| compound | theory | remark | predicted E_Tauc [eV] |
|---|---|---|---|
| amorphous 90.7HfO2·9.3Ta2O5 | ML-r2SCAN with HSE06's shift | a learned potential made the glass; this method failed a lab check | 5.0 |
| a-Si0.38Bi0.31P0.31O1.357N0.429 | ML-r2SCAN with HSE06's shift | a learned potential made the glass; this method failed a lab check | 3.8 |
| amorphous Sn52In32Al16 oxide | ML-r2SCAN with HSE06's shift | a learned potential made the glass; this method failed a lab check | 2.4 |
| a-W0.67B0.33O1.76N0.496 | ML-r2SCAN with HSE06's shift | a learned potential made the glass; this method failed a lab check | 3.5 |